an ML model of a learned potential predicts that amorphous Si-Al-Sr-O (cation ratio Si:Al:Sr = 45:43:12) has a density of 2.74 g/cm³.